Machine-learning estimates, not calculations

Li (110) on a B-terminated MgB2 (10−14) substrate / ML-r2SCAN+rVV10 (remark: this method has passed no lab check, and failed one on pairs that react) / interfacial cleavage energy 1.96 J m⁻²